{"formula": "Sn2Si15", "sg": "No. 17", "case": "(0 1 0) slab", "xc": "ML-r2SCAN+rVV10", "E_surf [J m-2]": 1.45}
{"formula": "Ta3ZrB8", "sg": "No. 191", "xc": "ML-r2SCAN, quasi-harmonic to first order", "r2SCAN-calculated average linear thermal expansivity at T = 300 K [ppm/°C]": 6.2}
{"formula": "NiUO4", "sg": "No. 14", "xc": "ML-r²SCAN", "effective mass of electrons [m₀]": 12.4}
{"formula": "Sc2CoSi2", "sg": "No. 12", "case": "(1 0 -1) slab", "xc": "ML-RPBE", "E_ads of CO (RPBE) [eV]": -1.78}